Ba11Ga9C60 in P4/mmm; ML-r2SCAN+rVV10; estimated E_gap: 0.00 eV
Th₅GdK₂O₁₁N in P3̄m1, trigonal; ML-HSE; estimated E_gap: 3.51 eV
cubic CdF₂(111)/cubic KMnF₃(111) heterojunction; ML-r2SCAN+rVV10 with HSE06 band edges; E_v(CdF₂) - E_v(KMnF₃): -3.03 eV
C₉H₁₄O₆ in P2₁, monoclinic; ML-r2SCAN+rVV10; electron effective mass: 8.5 m₀
Ba3UO6 in P21/c; ML-r²SCAN; static relative permittivity: 17.9
ScRh₃ contact on Si(111), with In segregation; ML-r²SCAN; interface energy: -1.21 J/m2
ZrScYBaO₆ in R3, rhombohedral; ML-r2SCAN+U, with HSE06's ε∞; static relative permittivity: 26.3
amorphous Hf50Al38Zr12 oxide; ML-r2SCAN+rVV10 (remark: a learned potential made the glass); tensile modulus: 152 GPa
Cu₁₂W₃O₃₆S₅ in Pm, monoclinic; ML-HSE; estimated E_gap: 3.33 eV
Re₁₇Ta₁₃PdB in P1, triclinic; ML-r²SCAN; heat of formation: -0.33 eV atom⁻¹
junction between BaTi₀.₅Ge₀.₅O₃ and Ba₀.₅Sr₀.₅Hf₀.₇₅Ti₀.₂₅O₃, coherently strained to (001)-oriented EuScO₃; an ML model of a dielectric-dependent hybrid + spin-orbit coupling (remark: this method failed a lab check); E_v(BaTi₀.₅Ge₀.₅O₃) - E_v(Ba₀.₅Sr₀.₅Hf₀.₇₅Ti₀.₂₅O₃): 0.41 eV
La3Al5S12 in Ia-3d, (110) surface, from the bulk band edges; ML-r²SCAN; VBM depth below vacuum: 6.67 eV
ZnRh₄Ni in C2/m, monoclinic; ML-r²SCAN; Drude plasma energy ħΩ_p: 4.20 eV
a-Co₀.₆₁P₀.₂₄Nb₀.₀₈C₀.₀₇; ML-r²SCAN (remark: a learned potential made the glass); density ρ: 7.68 g/cm³
KLiMnZnS3 in I-4m2; ML-r²SCAN; κ_L (avg., isotopically pure, 300 K, r2SCAN-BTE): 2.81 W/(m K)
Sn in I4₁/amd, tetragonal, dilute Ga solute; ML-r²SCAN; E_sol relative to the pure solute element: 0.26 eV
non-crystalline Se₀.₆₇S₀.₂₄Ge₀.₀₅Sb₀.₀₄; ML-r2SCAN with HSE06's shift (remark: a learned potential made the glass; this method failed a lab check); estimated optical gap E_opt from Tauc extrapolation: 1.63 eV
Gd₂TeO₆ in C2/c, monoclinic; ML-PBEsol+U; ε_∞: 4.32
Ga₂Cu₂TeS₃ in C2, monoclinic, V_Cu defect; ML-HSE (remark: further charges may be stable); trap level E_t − E_v (-1/0): 0.03 eV
Zn₂SiO₄ phase IV, Srᵢ defect; an ML model of the study of a defect (r2SCAN, against HSE06's band edges, with one trapped carrier's self-interaction removed) (remark: further charges may be stable); defect formation energy at mid-gap under the most favorable growth conditions: 1.62 eV
Ga₄Ag₄Ba₃ in Immm, orthorhombic, (100) slab; ML-r²SCAN; surface energy per unit area: 0.69 J/m2
RhSeCl in P3m1, trigonal; ML-HSE; ε_∞: 8.00
Al₂SiAg₂Te₄Se₃ in P1̄, triclinic; ML-r²SCAN; ε_elec from r2SCAN: 7.84
amorphous Zr–La–Sr–O (26.2 at.% Zr, 6 at.% La, 3.2 at.% Sr and 64.6 at.% O); ML-r2SCAN+rVV10 (remark: a learned potential made the glass); tensile modulus: 115 GPa